{"compound": "ditantalum pentoxide", "space_group": "Cm", "system": "temperature: 300", "method": "ML-r2SCAN meta-GGA", "mean lattice thermal conductivity with one isotope of each element at 300 K by the Boltzmann equation in r2SCAN [W/(m K)]": 4.0}
{"compound": "half-Heusler SnPtTh", "system": "temperature: 300", "method": "ML-r2SCAN meta-GGA", "mean lattice thermal conductivity with one isotope of each element at 300 K by the Boltzmann equation in r2SCAN [W/(m K)]": 4.2}
{"compound": "SnCdCs2Te4", "space_group": "I-42m", "system": "temperature: 300", "method": "ML-r2SCAN+rVV10", "mean lattice thermal conductivity with one isotope of each element at 300 K by the Boltzmann equation in r2SCAN [W/(m K)]": 0.91}
{"compound": "Sc6CrCu4Au3S14", "space_group": "Pbam", "method": "ML-r2SCAN+rVV10", "mean lattice thermal conductivity with one isotope of each element at 300 K by the Boltzmann equation in r2SCAN [W/(m K)]": 1.62}